Predictions of a model fitted to DFT for possibly hypothetical materials (not simulated directly).

Ce2HfCr9 in R-3m / ML-r2SCAN / density 7.71 g/cm³
Al4Ge7TePt7Rh in P-31m, no. 162 / ML-r2SCAN / density 10.3 g/cm³
Na2PbZn2Se4 in C2/m, no. 12 / ML-r2SCAN+rVV10 / density 5.35 g/cm³
EuCuOSe in P4/nmm, no. 129 / ML-r2SCAN / density 7.48 g/cm³
FrKHfO3 in Cmcm, no. 63 / ML-HSE06 / density 6.47 g/cm³
Cs2Al2Nb2O9 in P-3c1, no. 165 / ML-r2SCAN / density 4.16 g/cm³
BaMoThCu3Sb4 in Cc / ML-r2SCAN+rVV10 / density 7.96 g/cm³
Gd2VZnAs2O2 in P-4m2, no. 115 / ML-r2SCAN / density 7.23 g/cm³